Surrogate-model predictions

KN₃ (112) on top of LiBr (100) / ML-r2SCAN+rVV10 / W_sep 0.3 J m-2
WN (0001) on top of YI₃ (0001) / ML-r2SCAN+rVV10 (remark: this method failed a lab check: work of separation) / W_sep 0.5 J m-2
HfN (100) on top of Cu₂HgSiTe₄ (001) / ML-r2SCAN+rVV10 (remark: this method failed a lab check: work of separation) / W_sep 1.4 J m-2
I4/mmm In(001) on Pm-3m RuAl(110) / ML-r2SCAN+rVV10 / W_sep 2.8 J m-2
PtCoO₂ (011̄2) on top of Ta₂AlC (0001) / ML-r2SCAN+rVV10 / W_sep 4.3 J m-2
Cu (110) on top of InI (010) / ML-r2SCAN+rVV10 (remark: this method failed a lab check: work of separation) / W_sep 1.1 J m-2
Cu (001) deposited on orthorhombic perovskite-structured LaGaO₃ (010) / ML-r2SCAN+rVV10 (remark: this method failed a lab check: a work of adhesion's change between two substrates) / W_sep 1.9 J m-2
AcH₂ (111) on top of TiC (100) / ML-r2SCAN+rVV10 / W_sep 1.6 J m-2
TiB (101) on top of Ga₄GeO₈ (201̄) / ML-r2SCAN+rVV10 (remark: this method failed a lab check: work of separation) / W_sep 2.9 J m-2
TiB₂ (101̄1) on top of BaO (100) / ML-r2SCAN+rVV10 (remark: this method failed a lab check: work of separation) / W_sep 1.1 J m-2
I41/amd YSi2(101) on Fm-3m NdSe(100) / ML-r2SCAN+rVV10 / W_sep 1.4 J m-2
HoTl (111) on top of Nb₂Se (100) / ML-r2SCAN+rVV10 / W_sep 1.9 J m-2
NdCd (100) on top of LaGa₂ (0001) / ML-r2SCAN+rVV10 / W_sep 2.6 J m-2
P63/mmc La(0001) on Fm-3m Ir2P(110) / ML-r2SCAN+rVV10 / W_sep 3.7 J m-2
ScGe (111) on top of CaGeN₂ (110) / ML-r2SCAN+rVV10 (remark: this method failed a lab check: work of separation) / W_sep 1.5 J m-2
SrN₆ (113) on top of Se (101̄0) / ML-r2SCAN+rVV10 / W_sep 0.2 J m-2